Estimated by a model fitted to DFT

anatase TiO2 [I4_1/amd], complex of magnesium on the titanium site and a sodium interstitial defect / surrogate HSE06 hybrid DFT (remark: shallow levels aren't counted) / transition level above valence band (+1/-1) 1.05 eV
diamond cubic Si [Fd-3m], complex of a fluorine substitutional and a manganese interstitial defect / ML-estimated HSE06 hybrid DFT (remark: shallow levels aren't counted) / transition level above valence band (+1/0) 0.55 eV
α-quartz SiO2 [P3_221], complex of tin on the silicon site and yttrium on the silicon site / surrogate HSE06 hybrid DFT (remark: shallow levels aren't counted) / transition level above valence band (-1/-2) 7.13 eV
wurtzite ZnO, complex of silver on the zinc site and scandium on the zinc site / ML-predicted HSE06 hybrid DFT (remark: shallow levels aren't counted) / transition level above valence band (+1/0) 0.72 eV
o-HfO2 [Pca2_1], complex of iodine on the oxygen site and rhenium on the hafnium site / ML-estimated HSE06 hybrid DFT (remark: shallow levels aren't counted) / transition level above valence band (-5/-6) 6.01 eV
wurtzite AlN [P6_3mc], complex of cadmium on the aluminum site and a manganese interstitial defect / ML-estimated HSE06 hybrid DFT (remark: shallow levels aren't counted) / transition level above valence band (+1/0) 2.65 eV
wurtzite GaN [P6_3mc], complex of germanium on the gallium site and silicon on the nitrogen site / ML-predicted HSE06 hybrid DFT (remark: shallow levels aren't counted) / transition level above valence band (+2/+1) 0.57 eV
cubic Y2O3 [Ia-3], complex of zinc on the yttrium site and an yttrium vacancy / estimated HSE06 hybrid DFT (remark: shallow levels aren't counted) / transition level above valence band (-1/-2) 2.18 eV